{"formula": "triclinic C₁₄H₁₀N₂O₆V", "sg": "P1̄", "xc": "ML-r2SCAN+rVV10", "hole mass [m_e]": 19}
{"formula": "a-Si₀.₇₃Sc₀.₂₇O₁.₂N₀.₄₄₄", "xc": "an ML model of a learned potential", "density [g/cm³]": 2.8}
{"formula": "orthorhombic Br₉CaCs₃Pb₂(1 0 1) slab", "sg": "Pnma", "xc": "ML-r2SCAN+rVV10", "ionization potential [eV]": 6.1}
{"formula": "tetragonal Ba₂Pd", "sg": "I4/mmm", "xc": "ML-DFT (r2SCAN)", "bulk modulus [GPa]": 17}
{"formula": "rhombohedral I₆NaPuTl₂", "sg": "R3", "xc": "ML-r2SCAN+U+rVV10", "estimated band gap [eV]": 1.7}
{"formula": "CdTe–CdMgTe (75% Cd) heterointerface, coherently strained to (110)-oriented InSb", "xc": "ML-HSE06+SOC", "remark": "this method failed a lab check", "hole barrier from the first layer into the second [eV]": 0.2}
{"formula": "triclinic AgAs₇In₂₄Se₄₈", "sg": "P1", "xc": "ML-r2SCAN+rVV10", "estimated band gap [eV]": 0.5}
{"formula": "MgZn3P2F2", "sg": "I41/amd", "case": "(118) surface", "xc": "ML-DFT (r2SCAN)", "ionization potential [eV]": 4.8}
{"formula": "trigonal BaBr₆Ca₂", "sg": "P3̄1m", "xc": "ML-optB86b-vdW", "energy of formation [eV per atom]": -2.2}
{"formula": "orthorhombic BeMnP", "sg": "Pmmn", "xc": "ML-DFT (r2SCAN)", "bulk modulus [GPa]": 93}
{"formula": "trigonal AsCrO₆Sr", "sg": "P312", "xc": "ML-r2SCAN+U", "estimated band gap [eV]": 0.8}
{"formula": "hexagonal Al₂Ga₉Lu₃", "sg": "P6̄m2", "xc": "ML-DFT (r2SCAN)", "plasma energy in r2SCAN [eV]": 4.4}